Approximate values from a learned model (not calculations):

[ML-DFT-PBEsol] Y4Ir3Ag intermetallic (P4/mmm, no. 123), (001) facet: surface energy per unit area = 1.28 J m⁻²
[ML-DFT-r2SCAN] Mo4CoIr3 intermetallic (Pmm2, no. 25), (110) facet: surface energy per unit area = 2.91 J m⁻²
[ML-DFT-r2SCAN] As1 B7 P6(11-20) slab (R3, no. 146): surface energy per unit area = 1.91 J m⁻²
[ML-DFT-r2SCAN] niobium zirconium oxide NbZrO2 (P-6, no. 174), (11-20) facet: surface energy per unit area = 1.57 J m⁻²
[ML-DFT-r2SCAN] radium bismuth tantalum oxide Ra2BiTaO6 (R3, no. 146), (11-26) facet: surface energy per unit area = 0.71 J m⁻²
[ML-DFT-r2SCAN] Rb2Li3Ag3Se4 (Cm), (010) surface: surface energy per unit area = 0.39 J m⁻²
[ML-DFT-r2SCAN] Se4 Si1 Tl4(210) slab (P-43m, no. 215): surface energy per unit area = 0.14 J m⁻²
[ML-DFT-r2SCAN] BiCdLa (P-62m), (11-20) surface: surface energy per unit area = 0.70 J m⁻²
[ML-DFT-PBEsol] Al4 Ge2 Ir3 Pd1 Zr2(113) slab (Amm2, no. 38): surface energy per unit area = 1.80 J m⁻²
[ML-DFT-r2SCAN] MgCl2·2H2O(11-1) slab (C2/m, no. 12): surface energy per unit area = 0.21 J m⁻²
[ML-DFT-r2SCAN] CaHfAl3Si4Mo (Imm2), (010) surface: surface energy per unit area = 1.26 J m⁻²
[ML-DFT-r2SCAN] barium calcium nickel germanide Ba3CaNi4Ge4 (P-6m2, no. 187), (11-22) facet: surface energy per unit area = 0.79 J m⁻²